Estimated by a model fitted to DFT

Formula & Theory & Remark & Ideal work of separation [J/m²] \\
\hline
La$_{3}$TaO$_{7}$(110)/Cu$_{2}$CdSiSe$_{4}$(010) junction & ML-predicted r²SCAN+rVV10 & - & 0.82 \\
Im-3m Nb(110) on P63/m Ti3Se4(10-10) & ML-predicted r²SCAN+rVV10 & - & 2.17 \\
MgSe$_{2}$(100)/CdTe(100) junction & ML-predicted r²SCAN+rVV10 & - & 0.56 \\
Ar(100)/BaF$_{2}$(111) junction & ML-predicted r²SCAN+rVV10 & - & 0.1 \\
Nb(110) coating on zabuyelite-type Li$_{2}$CO$_{3}$(001) & ML-predicted r²SCAN+rVV10 & this method failed a lab check: a work of adhesion's change between two substrates & 0.48 \\
CrB$_{4}$(100)/RuO$_{2}$(101) junction & ML-predicted r²SCAN+rVV10 & - & 3.47 \\
CrO$_{2}$(101)/PdSi(011) junction & ML-predicted r²SCAN+rVV10 & - & 2.3 \\
YGa$_{2}$(10-11)/ZrIr$_{3}$(110) junction & ML-predicted r²SCAN+rVV10 & - & 4.39 \\
TiSi$_{2}$(010) [Cmcm]/Mo$_{3}$Si(110) junction & ML-predicted r²SCAN+rVV10 & - & 4.74 \\
K$_{2}$Se(110)/CuCl(110) junction & ML-predicted r²SCAN+rVV10 & - & 0.73 \\
Y$_{2}$BiO$_{2}$(001)/Cu$_{3}$NbS$_{4}$(100) junction & ML-predicted r²SCAN+rVV10 & this method failed a lab check: work of separation & 1.98 \\
MnIr(110)/TiO$_{2}$(110) [P4$_{2}$/mnm] junction & ML-predicted r²SCAN+rVV10 & this method failed a lab check: work of separation & 1.77 \\
Ta$_{5}$N$_{6}$(10-10)/Th(100) junction & ML-predicted r²SCAN+rVV10 & - & 4.06 \\
Hf$_{2}$S(0001)/AlInP$_{2}$(112) [zincblende (110)] junction & ML-predicted r²SCAN+rVV10 & this method failed a lab check: work of separation & 2.79 \\
HfRu(110)/cubic HfO$_{2}$(110) junction & ML-predicted r²SCAN+rVV10 & this method failed a lab check: work of separation & 2.3 \\
PdAs$_{2}$(100)/BiCuS$_{2}$(001) junction & ML-predicted r²SCAN+rVV10 & this method failed a lab check: work of separation & 0.86 \\
LaH$_{2}$(111)/Mo$_{3}$Ga(111) junction & ML-predicted r²SCAN+rVV10 & - & 2.79 \\
TmAu(110)/W$_{5}$Si$_{3}$(110) junction & ML-predicted r²SCAN+rVV10 & - & 3.2 \\
CoSn$_{2}$(110)/BaS(100) junction & ML-predicted r²SCAN+rVV10 & this method failed a lab check: work of separation & 0.74 \\
TaAs(001)/TbN(100) junction & ML-predicted r²SCAN+rVV10 & this method failed a lab check: work of separation & 3.81 \\
InF$_{3}$(10-14)/LiCl(100) junction & ML-predicted r²SCAN+rVV10 & - & 0.68 \\
Pm-3m LaPb3(110) on Pm-3m ScRh3(111) & ML-predicted r²SCAN+rVV10 & - & 2.63 \\
Ti(0001) on Ta2C(01−11) (anti-CdI2 structure) & ML-predicted r²SCAN+rVV10 & this method has passed no lab check, and failed one on pairs that react & 4.41 \\
CaTe(100)/SnS$_{2}$(0001) junction & ML-predicted r²SCAN+rVV10 & - & 0.32 \\